Estimates for ideal, clean interfaces

estimated r2SCAN+rVV10 predicts that Cmcm YGe3(010) on Fm-3m Pb(100) has a work of separation of 1.49 J/m².
estimated r2SCAN+rVV10 predicts that a film of hexagonal Dy(101̄0) on orthorhombic CaAg(111) has a work of separation of 1.54 J/m².
estimated r2SCAN+rVV10 predicts that a film of cubic AuZn(111) on cubic HfW₂(100) has a work of separation of 3.96 J/m².
estimated r2SCAN+rVV10 gives Pm-3m CoGa(110) on F-43m ZnS(110) (remark: this method failed a lab check: work of separation) a work of separation of 0.84 J/m².
estimated r2SCAN+rVV10 predicts that a film of cubic Fe(100) on cubic InAs(110) (remark: this method failed a lab check: work of separation) has a work of separation of 2 J/m².
estimated r2SCAN+rVV10 predicts that a film of cubic BaMoO₃(110) on cubic Mo₃Si(110) has a work of separation of 2.48 J/m².
estimated r2SCAN+rVV10 predicts that a film of cubic LaRu₂(110) on hexagonal Zr(0001) has a work of separation of 4.17 J/m².
estimated r2SCAN+rVV10 gives Fm-3m NbC(100) on Fd-3m YPt2(111) a work of separation of 2.58 J/m².